At the ML model of a dielectric-dependent hybrid + spin-orbit coupling level, the KSbO3/Ca0.5Pb0.5Hf0.75Ti0.25O3 interface on a (001) BaSnO3 substrate (remark: this method failed a lab check) shows an electron barrier from the first layer into the second of 3.13 eV.
At the ML model of a dielectric-dependent hybrid + spin-orbit coupling level, the β-AlInxGa1−xO3 (x = 0.25)/β-Ga2O3 interface on a (010) β-Al0.5Ga1.5O3 substrate (remark: this method failed a lab check) shows an electron barrier from the first layer into the second of -0.62 eV.
At the ML model of a dielectric-dependent hybrid + spin-orbit coupling level, the β-Al0.75In0.5Ga0.75O3/β-(AlxGa1−x)2O3 (x = 0.375) interface on a (010) β-Al0.5In0.25Ga1.25O3 substrate (remark: this method failed a lab check) shows an electron barrier from the first layer into the second of 0.77 eV.
According to an ML model of a dielectric-dependent hybrid + spin-orbit coupling, the La0.5Y0.5Al0.5In0.5O3/SrTiO3 interface on a (001) BiScO3 substrate (remark: this method failed a lab check) has an electron barrier from the first layer into the second of -2.31 eV.
According to an ML model of a dielectric-dependent hybrid + spin-orbit coupling, the KTaO3/PbSnxTi1−xO3 (x = 0.75) interface on a (001) BiScO3 substrate (remark: this method failed a lab check) has an electron barrier from the first layer into the second of 0.33 eV.
At the ML model of a dielectric-dependent hybrid + spin-orbit coupling level, the LaGaO3/BaxSr1−xTiO3 (x = 0.5) interface on a (001) BaSn0.25Ti0.75O3 substrate (remark: this method failed a lab check) shows an electron barrier from the first layer into the second of -1.84 eV.
At the ML model of a dielectric-dependent hybrid + spin-orbit coupling level, PbHf0.75Ti0.25O3/Ba0.5Sr0.5TiO3 on PrScO3(001) (remark: this method failed a lab check) shows an electron barrier from the first layer into the second of -0.60 eV.
According to an ML model of a dielectric-dependent hybrid + spin-orbit coupling, the β-Al1.25In0.25Ga0.5O3/β-(AlxGa1−x)2O3 (x = 0.75) interface on a (010) β-Al0.5In0.5GaO3 substrate (remark: this method failed a lab check) has an electron barrier from the first layer into the second of 0.64 eV.
According to an ML model of a dielectric-dependent hybrid + spin-orbit coupling, the β-Al1.25In0.5Ga0.25O3/β-(AlxGa1−x)2O3 (x = 0.75) interface on a (001) β-AlGaO3 substrate (remark: this method failed a lab check) has an electron barrier from the first layer into the second of 1.00 eV.
At the ML model of a dielectric-dependent hybrid + spin-orbit coupling level, β-AlIn0.25Ga0.75O3/β-AlIn0.5Ga0.5O3 on β-Ga2O3(001) (remark: this method failed a lab check) shows an electron barrier from the first layer into the second of -0.40 eV.
According to an ML model of a dielectric-dependent hybrid + spin-orbit coupling, the NaTaxSb1−xO3 (x = 0.25)/KxAg1−xNbO3 (x = 0.5) interface on a (001) LaAl0.75Ga0.25O3 substrate (remark: this method failed a lab check) has an electron barrier from the first layer into the second of -0.93 eV.
According to an ML model of a dielectric-dependent hybrid + spin-orbit coupling, the KTaxNb1−xO3 (x = 0.5)/PbHfO3 interface on a (001) PbSnO3 substrate (remark: this method failed a lab check) has an electron barrier from the first layer into the second of 0.91 eV.
At the ML model of a dielectric-dependent hybrid + spin-orbit coupling level, the KTaO3/SrSnO3 interface on a (001) BaTiO3 substrate (remark: this method failed a lab check) shows an electron barrier from the first layer into the second of 0.25 eV.
According to an ML model of a dielectric-dependent hybrid + spin-orbit coupling, the NaTaO3/SrTiO3 interface on a (001) LSAT substrate (remark: this method failed a lab check) has an electron barrier from the first layer into the second of -0.36 eV.
At the ML model of a dielectric-dependent hybrid + spin-orbit coupling level, the KNbO3/PbSnxTi1−xO3 (x = 0.5) interface on a (001) LSAT substrate (remark: this method failed a lab check) shows an electron barrier from the first layer into the second of 1.10 eV.
At the ML model of a dielectric-dependent hybrid + spin-orbit coupling level, the NaNbO3/Ba0.5Pb0.5Sn0.25Ti0.75O3 interface on a (001) SrZr0.75Sn0.25O3 substrate (remark: this method failed a lab check) shows an electron barrier from the first layer into the second of 0.16 eV.
At the ML model of a dielectric-dependent hybrid + spin-orbit coupling level, NaTa0.25Nb0.75O3/La0.5Y0.5ScO3 on SrTiO3(001) (remark: this method failed a lab check) shows an electron barrier from the first layer into the second of 2.98 eV.
At the ML model of a dielectric-dependent hybrid + spin-orbit coupling level, PbTiO3/KSbO3 on GdScO3(001) (remark: this method failed a lab check) shows an electron barrier from the first layer into the second of -2.29 eV.
According to an ML model of a dielectric-dependent hybrid + spin-orbit coupling, the β-Al1.5In0.25Ga0.25O3/β-Al0.5In0.25Ga1.25O3 interface on a (−201) β-Al1.5In0.5O3 substrate (remark: this method failed a lab check) has an electron barrier from the first layer into the second of -0.70 eV.
At the ML model of a dielectric-dependent hybrid + spin-orbit coupling level, the LaxY1−xScO3 (x = 0.5)/BaTiO3 interface on a (001) K0.5Ag0.5TaO3 substrate (remark: this method failed a lab check) shows an electron barrier from the first layer into the second of -2.88 eV.
At the ML model of a dielectric-dependent hybrid + spin-orbit coupling level, the La0.5Bi0.5Sc0.5Y0.5O3/BaTiO3 interface on a (001) SrHfO3 substrate (remark: this method failed a lab check) shows an electron barrier from the first layer into the second of -1.41 eV.
At the ML model of a dielectric-dependent hybrid + spin-orbit coupling level, the β-Al0.25In0.25Ga1.5O3/β-(AlxGa1−x)2O3 (x = 0.75) interface on a (001) β-Al0.75In0.5Ga0.75O3 substrate (remark: this method failed a lab check) shows an electron barrier from the first layer into the second of 1.15 eV.
According to an ML model of a dielectric-dependent hybrid + spin-orbit coupling, the CaZrxTi1−xO3 (x = 0.75)/LaAlxIn1−xO3 (x = 0.75) interface on a (001) BaTiO3 substrate (remark: this method failed a lab check) has an electron barrier from the first layer into the second of 1.40 eV.
According to an ML model of a dielectric-dependent hybrid + spin-orbit coupling, SrHf0.5Ti0.5O3/SrZr0.75Hf0.25O3 on LaScO3(001) (remark: this method failed a lab check) has an electron barrier from the first layer into the second of 1.00 eV.